Estimated by a model fitted to DFT

ML-HSE06 hybrid DFT run on 4H-carborundum [P6_3mc], antisite silicon on the carbon sublattice next to a platinum atom occupying a carbon lattice site (Si_{C}–Pt_{C}) finished: binding energy (positive if they attract) (Pt_C(+2) + Si_C(0) → Pt_C–Si_C(+2)) = 0.65 eV
ML-estimated HSE06 hybrid DFT run on theta-aluminium oxide, phosphorus atom occupying an oxygen lattice site next to a gallium atom occupying an aluminum lattice site (P_{O}–Ga_{Al}) finished: binding energy (positive if they attract) (Fermi level at the valence band's top) = 0.32 eV
ML-predicted HSE06 hybrid DFT run on α-quartz silicon dioxide, interstitial potassium next to a phosphorus atom occupying a silicon lattice site (K_{i}–P_{Si}) finished: binding energy (positive if they attract) (P_Si(-1) + K_i(+1) → P_Si–K_i(0)) = 2.17 eV
ML-predicted HSE06 hybrid DFT run on aluminium nitride, interstitial cobalt next to a strontium atom occupying an aluminum lattice site (Co_{i}–Sr_{Al}) finished: binding energy (positive if they attract) (between neutral defects) = 4.33 eV
estimated HSE06 hybrid DFT run on diamond-cubic Ge [Fd-3m], H on Ge's site next to interstitial Cl finished: binding energy (positive if they attract) (H_Ge(-3) + Cl_i(+1) → H_Ge–Cl_i(-2)) = 1.42 eV
ML-predicted HSE06 hybrid DFT run on zinc(II) oxide, hafnium atom occupying a zinc lattice site next to a silver atom occupying a zinc lattice site (Hf_{Zn}–Ag_{Zn}) finished: binding energy (positive if they attract) (Ag_Zn(-1) + Hf_Zn(+2) → Ag_Zn–Hf_Zn(+1)) = 1.06 eV
surrogate HSE06 hybrid DFT run on CaF2 [Fm-3m], C on F's site next to a vacancy of Ca finished: binding energy (positive if they attract) (Fermi level at the conduction band's bottom) = -1.47 eV
ML-estimated HSE06 hybrid DFT run on c-boron nitride, interstitial lithium next to a chlorine atom occupying a nitrogen lattice site (Li_{i}–Cl_{N}) finished: binding energy (positive if they attract) (Cl_N(0) + Li_i(-1) → Cl_N–Li_i(-1)) = 1.79 eV
ML-estimated HSE06 hybrid DFT run on gallium(III) nitride, iron atom occupying a gallium lattice site next to a bromine atom occupying a nitrogen lattice site (Fe_{Ga}–Br_{N}) finished: binding energy (positive if they attract) (Br_N(+2) + Fe_Ga(-1) → Br_N–Fe_Ga(+1)) = 1.65 eV
estimated HSE06 hybrid DFT run on hafnium dioxide [Pca2_1], interstitial vanadium next to a beryllium atom occupying a hafnium lattice site finished: binding energy (positive if they attract) (Be_Hf(-2) + vanadium_i(+3) → Be_Hf–vanadium_i(+1)) = 3.06 eV
estimated HSE06 hybrid DFT run on beta-gallia [C2/m], interstitial sodium next to a fluorine atom occupying an oxygen lattice site (Na_{i}–F_{O}) finished: binding energy (positive if they attract) (F_O(+1) + Na_i(+1) → F_O–Na_i(+2)) = -0.38 eV
surrogate HSE06 hybrid DFT run on indium(III) phosphide, phosphorus-site vacancy next to a strontium atom occupying an indium lattice site (V_{P}–Sr_{In}) finished: binding energy (positive if they attract) (Sr_In(-1) + v_P(+3) → Sr_In–v_P(+2)) = 1.45 eV
estimated HSE06 hybrid DFT run on anatase titania, interstitial chlorine next to an arsenic atom occupying a titanium lattice site (Cl_{i}–As_{Ti}) finished: binding energy (positive if they attract) (between neutral defects) = 0.61 eV
ML-predicted HSE06 hybrid DFT run on gallium(III) antimonide, yttrium atom occupying a gallium lattice site next to a germanium atom occupying a gallium lattice site (Y_{Ga}–Ge_{Ga}) finished: binding energy (positive if they attract) (Fermi level at mid-gap) = 0.04 eV
ML-predicted HSE06 hybrid DFT run on carbon [Fd-3m], interstitial nitrogen next to substitutional silicon (N_{i}–Si_{C}) finished: binding energy (positive if they attract) (Si_C(0) + N_i(0) → Si_C–N_i(0)) = 0.29 eV
estimated HSE06 hybrid DFT run on wurtzite beryllia, silicon atom occupying an oxygen lattice site next to a hafnium atom occupying a beryllium lattice site (Si_{O}–Hf_{Be}) finished: binding energy (positive if they attract) (Hf_Be(+2) + Si_O(0) → Hf_Be–Si_O(+2)) = 1.55 eV
estimated HSE06 hybrid DFT run on cubic boron monoarsenide [F-43m], interstitial hydrogen next to interstitial carbon (H_{i}–C_{i}) finished: binding energy (positive if they attract) (between neutral defects) = 1.65 eV
ML-HSE06 hybrid DFT run on monoclinic zirconium oxide [P2_1/c], niobium atom occupying a zirconium lattice site next to a magnesium atom occupying a zirconium lattice site (Nb_{Zr}–Mg_{Zr}) finished: binding energy (positive if they attract) (Fermi level at mid-gap) = 0.55 eV
estimated HSE06 hybrid DFT run on zinc blende Si0.5Ge0.5, interstitial nickel next to an antimony atom occupying a silicon lattice site (Ni_{i}–Sb_{Si}), ordered arrangement of the alloy atoms finished: binding energy (positive if they attract) (Fermi level at mid-gap) = 0 eV
estimated HSE06 hybrid DFT run on ceria (cerium(IV) oxide) [Fm-3m], scandium atom occupying a cerium lattice site next to a scandium atom occupying a cerium lattice site (Sc_{Ce}–Sc_{Ce}) finished: binding energy (positive if they attract) (Fermi level at mid-gap) = 0.14 eV
ML-predicted HSE06 hybrid DFT run on tetragonal stannous oxide, oxygen-site vacancy next to a barium atom occupying a tin lattice site (V_{O}–Ba_{Sn}) finished: binding energy (positive if they attract) (Fermi level at the valence band's top) = 0.36 eV
ML-estimated HSE06 hybrid DFT run on bixbyite In2O3 [Ia-3], As on O's site next to Ge on In's site finished: binding energy (positive if they attract) (As_O(+3) + Ge_In(+1) → As_O–Ge_In(+4)) = -0.1 eV
ML-predicted HSE06 hybrid DFT run on rhombohedral perovskite lanthanum aluminum oxide, interstitial lithium next to a titanium atom occupying an aluminum lattice site (Li_{i}–Ti_{Al}) finished: binding energy (positive if they attract) (between neutral defects) = 0.17 eV
surrogate HSE06 hybrid DFT run on ordered Hf0.5Zr0.5O2 [Pc], interstitial nitrogen next to an yttrium atom occupying a hafnium lattice site (N_{i}–Y_{Hf}), ordered arrangement of the alloy atoms finished: binding energy (positive if they attract) (Y_Hf(0) + N_i(+3) → Y_Hf–N_i(+3)) = 0.84 eV
ML-estimated HSE06 hybrid DFT run on gallium(III) arsenide, boron atom occupying a gallium lattice site next to a silver atom occupying a gallium lattice site (B_{Ga}–Ag_{Ga}) finished: binding energy (positive if they attract) (Ag_Ga(0) + B_Ga(0) → Ag_Ga–B_Ga(0)) = 0.16 eV
surrogate HSE06 hybrid DFT run on indium gallium zinc oxide [P2/m], antisite zinc on the indium sublattice next to a potassium atom occupying an indium lattice site (Zn_{In}–K_{In}), ordered arrangement of the alloy atoms finished: binding energy (positive if they attract) (K_In(+1) + Zn_In(0) → K_In–Zn_In(+1)) = 0.94 eV
ML-HSE06 hybrid DFT run on aluminium arsenide, aluminum-site vacancy next to a tungsten atom occupying an aluminum lattice site (V_{Al}–W_{Al}) finished: binding energy (positive if they attract) (W_Al(+1) + v_Al(-2) → W_Al–v_Al(-1)) = 1.5 eV
surrogate HSE06 hybrid DFT run on Cu2O [Pn-3m], Ta on Cu's site next to Y on Cu's site finished: binding energy (positive if they attract) (Fermi level at mid-gap) = -0.28 eV
ML-predicted HSE06 hybrid DFT run on magnesia, interstitial sodium next to interstitial hydrogen (Na_{i}–H_{i}) finished: binding energy (positive if they attract) (Fermi level at mid-gap) = -0.23 eV
ML-predicted HSE06 hybrid DFT run on 2H-tungsten(IV) selenide, selenium-site vacancy next to an indium atom occupying a tungsten lattice site (V_{Se}–In_{W}) finished: binding energy (positive if they attract) (In_W(-2) + v_Se(0) → In_W–v_Se(-2)) = 0.59 eV
ML-estimated HSE06 hybrid DFT run on zircon (ZrSiO4), molybdenum atom occupying a silicon lattice site next to a gallium atom occupying a zirconium lattice site (Mo_{Si}–Ga_{Zr}) finished: binding energy (positive if they attract) (Ga_Zr(-1) + Mo_Si(0) → Ga_Zr–Mo_Si(-1)) = 0.48 eV
estimated HSE06 hybrid DFT run on 2H-tungsten disulphide, interstitial manganese next to a tungsten-site vacancy (Mn_{i}–V_{W}) finished: binding energy (positive if they attract) (Fermi level at mid-gap) = 3.38 eV